A V_{Sn} center in ZrSnF₆ in Fm-3m (at the chemical potential limit most favorable to the defect) was studied in ML-r2SCAN with HSE06 band edges (remark: further charges may be stable), where its defect formation energy at mid-gap equals -0.45 eV.
Mg on In's site in MgIn4P4S in P21 (in the growth that favours it most) was studied in ML-r2SCAN+rVV10 with HSE06 band edges (remark: further charges may be stable), where its defect formation energy at mid-gap equals 0.54 eV.
Within ML-r2SCAN with HSE06 band edges, a F_{O} center in ilmenite-type CaSnO₃ (at the chemical potential limit most favorable to the defect) (remark: further charges may be stable) is found to have a defect formation energy at mid-gap of 0.00 eV.
An Ag_{Zn} center in zincospiroffite (Zn₂Te₃O₈) (at the chemical potential limit most favorable to the defect) was studied in ML-r2SCAN with HSE06 band edges (remark: further charges may be stable), where its defect formation energy at mid-gap equals 0.63 eV.
An As_{Si} center in orthorhombic Ru₂Si₃ (at the chemical potential limit most favorable to the defect) was studied in ML-r2SCAN with HSE06 band edges (remark: further charges may be stable), where its defect formation energy at mid-gap equals 0.50 eV.
Within ML-r2SCAN+rVV10 with HSE06 band edges, a V_{Ag} center in AgMg₂YTe₄ in I-42m (at the chemical potential limit most favorable to the defect) (remark: further charges may be stable) is found to have a defect formation energy at mid-gap of 0.29 eV.
Within ML-r2SCAN with HSE06 band edges, Li on Sr's site in Sr2VN3 in C2/c (in the growth that favours it most) (remark: further charges may be stable) is found to have a defect formation energy at mid-gap of 1.29 eV.
Mn on Ga's site in Mg2GaSbN4 in Pmn21 was studied in an ML model of the study of a defect (r2SCAN, against HSE06's band edges) (remark: further charges may be stable), where its E_form (mid-gap Fermi level, growth conditions favoring the defect) equals 0.82 eV.
A Cs_{Ba} center in CsBa₂PaS₅ in Immm (at the chemical potential limit most favorable to the defect) was studied in ML-r2SCAN with HSE06 band edges (remark: further charges may be stable), where its defect formation energy at mid-gap equals 0.21 eV.
Within ML-r2SCAN+rVV10 with HSE06 band edges, an As_{Te} center in CdTe in F-43m (at the chemical potential limit most favorable to the defect) (remark: further charges may be stable) is found to have a defect formation energy at mid-gap of 0.45 eV.
A Mg_{Cu} center in Cu₂Ga₂Te₃S in C2 was studied in an ML model of the study of a defect (r2SCAN+rVV10, against HSE06's band edges) (remark: further charges may be stable), where its E_form (mid-gap Fermi level, growth conditions favoring the defect) equals 1.11 eV.
A V_{S} center in Cu₂ZnGeS₄ in I-42m (at the chemical potential limit most favorable to the defect) was studied in ML-r2SCAN with HSE06 band edges (remark: further charges may be stable), where its defect formation energy at mid-gap equals 1.56 eV.
Within ML-r2SCAN with HSE06 band edges, a V_{S} center in BiRhS in P2₁3 (at the chemical potential limit most favorable to the defect) (remark: further charges may be stable) is found to have a defect formation energy at mid-gap of 1.75 eV.
Within ML-r2SCAN with HSE06 band edges, a F_{O} center in Sr₂SiO₄ in Pnma (at the chemical potential limit most favorable to the defect) (remark: further charges may be stable) is found to have a defect formation energy at mid-gap of 0.12 eV.
Mg on Sb's site in YMo2SbO9 in C2/c (in the growth that favours it most) was studied in ML-r2SCAN with HSE06 band edges (remark: further charges may be stable), where its defect formation energy at mid-gap equals 1.75 eV.
A Li_{Zn} center in Mg₄ZnSe₅ in R3m was studied in an ML model of the study of a defect (r2SCAN+rVV10, against HSE06's band edges, with one trapped carrier's self-interaction removed) (remark: further charges may be stable), where its E_form (mid-gap Fermi level, growth conditions favoring the defect) equals 0.14 eV.